Calculated results with some random noise added

Q: What does approximate HSE06 give for Ba at a site normally held by Hf as a nearest neighbour of C occupying one O site in monoclinic HfO2 in P21/c (remark: the host may rearrange around Ba_Hf–C_O(+6); Ba_Hf–C_O(+6) may not be converged; the host may rearrange around Ba_Hf(0); the host may rearrange around C_O(+6); C_O(+6) may not be converged)?
A: The charge-conserving binding energy for Ba_Hf(0) + C_O(+6) → Ba_Hf–C_O(+6) is 2.07 eV.